Estimated by a model fitted to DFT

P2₁/c Ca₃WO₆(001) with a Pm3̄m TiIr₃(110) overlayer by ML-estimated r²SCAN+rVV10 (remark: this method failed a lab check: work of separation) → W_sep 1.96 J/m²
R3̄m CuCrO₂(11̄02) with a P6/mmm AlB₂(101̄2) overlayer by ML-estimated r²SCAN+rVV10 (remark: this method failed a lab check: work of separation) → W_sep 2.32 J/m²
P6₃/mmc Ru(101̄0) with a Fm3̄m Co₂MnSi(111) overlayer by ML-estimated r²SCAN+rVV10 → W_sep 4.84 J/m²
R3̄c AlF₃(112̄0) with a Fm3̄m NaBr(100) overlayer by ML-estimated r²SCAN+rVV10 → W_sep 0.45 J/m²
Immm K₂PtS₂(001) with a P6₃/mmc Zr(101̄0) overlayer by ML-estimated r²SCAN+rVV10 (remark: this method failed a lab check: work of separation) → W_sep 0.85 J/m²
Fm3̄m Pd(111) with a R3̄c Ni₃C(101̄4) overlayer by ML-estimated r²SCAN+rVV10 → W_sep 3.52 J/m²
P6₃/mmc PtSn(101̄0) with a P6₄22 TaSi₂(0001) overlayer by ML-estimated r²SCAN+rVV10 → W_sep 1.95 J/m²
Pmna PdP₂O₆(010) with a Fm3̄m CsF(100) overlayer by ML-estimated r²SCAN+rVV10 → W_sep 0.36 J/m²
P3₁21 GaAsO₄(011̄2) with a Pnnm OsP₂(010) overlayer by ML-estimated r²SCAN+rVV10 → W_sep 1.09 J/m²
Fm3̄m Fe₃Si(111) with a Pm3̄m YbHg(111) overlayer by ML-estimated r²SCAN+rVV10 → W_sep 2.28 J/m²
Pnma PdGe(111) with an Im3̄m W(100) overlayer by ML-estimated r²SCAN+rVV10 → W_sep 4.17 J/m²
Ta₂B(101) (CuAl2 structure) covered by Ni(111) by ML-estimated r²SCAN+rVV10 (remark: this method has passed no lab check, and failed one on pairs that react) → W_sep 4.61 J/m²
Sc(0001) on YVO4(100) (zircon structure) by ML-estimated r²SCAN+rVV10 (remark: this method failed a lab check: a work of adhesion's change between two substrates) → W_sep 2.99 J/m²
Im3̄m Cr(110) with an I4̄3d Y₂C₃(110) overlayer by ML-estimated r²SCAN+rVV10 → W_sep 2.95 J/m²
I4̄ Ti₃Ge(110) with a Cmcm ScSi(001) overlayer by ML-estimated r²SCAN+rVV10 → W_sep 2.44 J/m²
Cmcm TiSi₂(001) with a Pm3̄m LaPd₃(100) overlayer by ML-estimated r²SCAN+rVV10 → W_sep 3.74 J/m²